Machine-learning estimates, not calculations

{"formula": "R-3m YOF(01-12) on R-3m KLaO2(0001)", "xc": "ML-estimated r²SCAN+rVV10", "W_sep [J/m2]": 0.39}
{"formula": "zirconium(0001)/orthorhombic perovskite-structured lanthanum indate (100)", "xc": "ML-estimated r²SCAN+rVV10", "remark": "this method failed a lab check: a work of adhesion's change between two substrates", "W_sep [J/m2]": 3.48}
{"formula": "cubic HfRu(110) on an orthorhombic strontium hafnate (001) substrate", "xc": "ML-estimated r²SCAN+rVV10", "remark": "this method failed a lab check: work of separation", "W_sep [J/m2]": 2.43}
{"formula": "C2/c NdNbO4(010) on I41/amd ScPO4(110)", "xc": "ML-estimated r²SCAN+rVV10", "W_sep [J/m2]": 1.13}
{"formula": "hexagonal ruthenium(0001) on a tetragonal SmSF(001) substrate", "xc": "ML-estimated r²SCAN+rVV10", "remark": "this method failed a lab check: work of separation", "W_sep [J/m2]": 1.95}
{"formula": "Pbcn W2C(101) on Fm-3m NaBr(110)", "xc": "ML-estimated r²SCAN+rVV10", "remark": "this method failed a lab check: work of separation", "W_sep [J/m2]": 0.92}
{"formula": "rhombohedral SnSb2Te4(0001) on an orthorhombic potassium triselenide (110) substrate", "xc": "ML-estimated r²SCAN+rVV10", "W_sep [J/m2]": 0.25}
{"formula": "cubic cobalt aluminide (110) on a rhombohedral bismuth ferrite (11-20) substrate", "xc": "ML-estimated r²SCAN+rVV10", "remark": "this method failed a lab check: work of separation", "W_sep [J/m2]": 2.55}
{"formula": "P6/mmm MgB2(10-11) on Fd-3m YNi2(111)", "xc": "ML-estimated r²SCAN+rVV10", "W_sep [J/m2]": 3.13}
{"formula": "cubic niobium monoxide (110) on an orthorhombic calcium metaborate (001) substrate", "xc": "ML-estimated r²SCAN+rVV10", "remark": "this method failed a lab check: work of separation", "W_sep [J/m2]": 1.19}
{"formula": "orthorhombic indium monosulfide (100) on a cubic germanium(110) substrate", "xc": "ML-estimated r²SCAN+rVV10", "W_sep [J/m2]": 1.06}
{"formula": "hexagonal aluminum nitride (0001)B on a hexagonal molybdenum disulfide (0001) substrate", "xc": "ML-estimated r²SCAN+rVV10", "W_sep [J/m2]": 0.63}
{"formula": "hexagonal holmium(0001) on a hexagonal gallium nitride (10-10) substrate", "xc": "ML-estimated r²SCAN+rVV10", "remark": "this method failed a lab check: work of separation", "W_sep [J/m2]": 3.07}
{"formula": "hexagonal Pt2Ge(10-10) on a WC-type molybdenum phosphide (10-10) substrate", "xc": "ML-estimated r²SCAN+rVV10", "W_sep [J/m2]": 2.64}
{"formula": "cubic zirconium dodecaboride (111) on a cubic cadmium telluride (110) substrate", "xc": "ML-estimated r²SCAN+rVV10", "remark": "this method failed a lab check: work of separation", "W_sep [J/m2]": 0.94}
{"formula": "anti-ThCr2Si2-type La2BiO2(103) on a cubic niobium carbide (100) substrate", "xc": "ML-estimated r²SCAN+rVV10", "W_sep [J/m2]": 1.21}
{"formula": "CsCl-type NdHg(100) on a cubic scandium trialuminide (110) substrate", "xc": "ML-estimated r²SCAN+rVV10", "W_sep [J/m2]": 2.36}
{"formula": "cubic scandium monoselenide (100) on a monoclinic strontium metaniobate (010) substrate", "xc": "ML-estimated r²SCAN+rVV10", "remark": "this method failed a lab check: work of separation", "W_sep [J/m2]": 1.08}
{"formula": "cementite-type Cr3C(011) on a hexagonal aluminum nitride (10-10) substrate", "xc": "ML-estimated r²SCAN+rVV10", "remark": "this method failed a lab check: work of separation", "W_sep [J/m2]": 3.34}
{"formula": "rutile iridium oxide (100) on a cubic CsHgF3(100) substrate", "xc": "ML-estimated r²SCAN+rVV10", "remark": "this method failed a lab check: work of separation", "W_sep [J/m2]": 1.58}
{"formula": "tetragonal trinickel phosphide (100) on a cubic neodymium monoselenide (100) substrate", "xc": "ML-estimated r²SCAN+rVV10", "W_sep [J/m2]": 2.4}
{"formula": "cubic Mo3Ge(110) on a cubic nickel monoaluminide (110) substrate", "xc": "ML-estimated r²SCAN+rVV10", "W_sep [J/m2]": 4.25}
{"formula": "hexagonal praseodymium(0001) on a rutile iridium oxide (101) substrate", "xc": "ML-estimated r²SCAN+rVV10", "W_sep [J/m2]": 4.68}
{"formula": "Fm-3m NdTe(100) on Cmcm LaRh(010)", "xc": "ML-estimated r²SCAN+rVV10", "W_sep [J/m2]": 1}
{"formula": "P63/mmc C(0001) on P63/mmc SrAgP(0001)", "xc": "ML-estimated r²SCAN+rVV10", "remark": "this method failed a lab check: work of separation", "W_sep [J/m2]": 0.77}
{"formula": "β-W(110) on a cubic PtAl(100) substrate", "xc": "ML-estimated r²SCAN+rVV10", "W_sep [J/m2]": 4.02}
{"formula": "cubic zirconium nitride (100) on a hexagonal zirconium(0001) substrate", "xc": "ML-estimated r²SCAN+rVV10", "W_sep [J/m2]": 2.94}
{"formula": "Fm-3m GeTe(100) on P213 FeSi(100)", "xc": "ML-estimated r²SCAN+rVV10", "W_sep [J/m2]": 2.18}
{"formula": "hexagonal tungsten carbide (10-11) on a fcc silver(111) substrate", "xc": "ML-estimated r²SCAN+rVV10", "W_sep [J/m2]": 2.73}
{"formula": "hexagonal LaCu2(0001) on a C49 zirconium disilicide (010) substrate", "xc": "ML-estimated r²SCAN+rVV10", "W_sep [J/m2]": 3.27}
{"formula": "P63/mcm Nb5N6(0001) on Pmmn Cu3Al(100)", "xc": "ML-estimated r²SCAN+rVV10", "W_sep [J/m2]": 2.39}
{"formula": "orthorhombic yttrium monosilicide (010) on an α-MoGe2(001) substrate", "xc": "ML-estimated r²SCAN+rVV10", "W_sep [J/m2]": 2.28}